# ML estimates for known or invented materials (not simulated directly)

[ML-r²SCAN+rVV10] amorphous B59Ti31Mg10 oxide (remark: a learned potential made the glass): Young's modulus = 68 GPa
[ML-HSE06 with spin–orbit coupling] Hg0.6875Cd0.3125Se/CdS0.3125Se0.6875 heterojunction grown on CdTe(001) (remark: this method failed a lab check): electron barrier from the first layer into the second = 0.8 eV